Approximate values: calculated results with some random noise added.

At the approximate HSE06 with spin–orbit coupling level, the conduction band lineup (Si measured from Si$_{0.75}$Ge$_{0.25}$) for Si0.75Ge0.25/Si on Si0.5Ge0.5(001) is about -0.27 eV.
With exchange and correlation described by approximate HSE06 with spin–orbit coupling, the conduction band lineup (AlAs measured from In$_{0.125}$Al$_{0.8125}$Ga$_{0.0625}$As) for the In$_{0.125}$Al$_{0.8125}$Ga$_{0.0625}$As/AlAs heterojunction, strained to Al$_{0.25}$Ga$_{0.75}$As (001) is about -0.10 eV.
In approximate HSE06 with spin–orbit coupling, the conduction band lineup (CdS measured from Hg$_{0.4375}$Mg$_{0.5625}$S$_{0.5}$Se$_{0.5}$) associated with the Hg$_{0.4375}$Mg$_{0.5625}$S$_{0.5}$Se$_{0.5}$/CdS heterojunction, strained to InP (001) is about -0.04 eV.
Within approximate HSE06 with spin–orbit coupling, the conduction band lineup (AlAs$_{0.875}$P$_{0.125}$ measured from Al$_{0.3125}$Ga$_{0.6875}$As) for Al0.3125Ga0.6875As/AlAs0.875P0.125 on GaAs(001) comes to -0.6 eV.
The approximate HSE06 with spin–orbit coupling prediction for the conduction band lineup (GaP$_{0.4375}$Sb$_{0.5625}$ measured from In$_{0.3125}$Al$_{0.6875}$As) of the In$_{0.3125}$Al$_{0.6875}$As/GaP$_{0.4375}$Sb$_{0.5625}$ heterojunction, strained to In$_{0.4375}$Ga$_{0.5625}$As (001) is about 0.25 eV.
Result for the InAs/In$_{0.5}$Al$_{0.1875}$Ga$_{0.3125}$As$_{0.25}$P$_{0.1875}$Sb$_{0.5625}$ heterojunction, strained to Al$_{0.25}$Ga$_{0.75}$Sb (110), approximate HSE06 with spin–orbit coupling level, conduction band lineup (In$_{0.5}$Al$_{0.1875}$Ga$_{0.3125}$As$_{0.25}$P$_{0.1875}$Sb$_{0.5625}$ measured from InAs): 0.41 eV.
With approximate HSE06 with spin–orbit coupling, the conduction band lineup (Ge measured from In$_{0.25}$Al$_{0.75}$P) for the In$_{0.25}$Al$_{0.75}$P/Ge heterojunction, strained to MgS$_{0.9375}$Te$_{0.0625}$ (110) (remark: this method failed a lab check: barrier for electrons) is about 0.12 eV.
This section concerns the In$_{0.0625}$Al$_{0.9375}$As/AlAs$_{0.625}$P$_{0.375}$ heterojunction, strained to GaAs (001), whose conduction band lineup (AlAs$_{0.625}$P$_{0.375}$ measured from In$_{0.0625}$Al$_{0.9375}$As) in approximate HSE06 with spin–orbit coupling is -0.32 eV.
The approximate HSE06 with spin–orbit coupling data give the conduction band lineup (Hg$_{0.5625}$Zn$_{0.4375}$S$_{0.6875}$Se$_{0.3125}$ measured from ZnS$_{0.125}$Te$_{0.875}$) for the ZnS$_{0.125}$Te$_{0.875}$/Hg$_{0.5625}$Zn$_{0.4375}$S$_{0.6875}$Se$_{0.3125}$ heterojunction, strained to InP (110) as -1.57 eV.
The entry for the Y$_{0.5}$Bi$_{0.5}$LuO$_3$/BaHf$_{0.75}$Sn$_{0.25}$O$_3$ heterojunction, strained to BaSnO$_3$ (001) (remark: this method failed a lab check: barrier for electrons) records the approximate dielectric-dependent hybrid with spin–orbit coupling conduction band lineup (BaHf$_{0.75}$Sn$_{0.25}$O$_3$ measured from Y$_{0.5}$Bi$_{0.5}$LuO$_3$) as about 0.20 eV.
